Machine-learning estimates, not calculations

I4/m Hf5Te4(100) on R-3m GeSb2Te4(0001)
functional: ML-r2SCAN+rVV10
remark: this method failed a lab check: work of separation
W_sep: 0.41 J m⁻²

quartz-structured SiO2 (0001) covered by RuAl (110)
functional: ML-r2SCAN+rVV10
remark: this method failed a lab check: a work of adhesion's change between two substrates
W_sep: 0.32 J m⁻²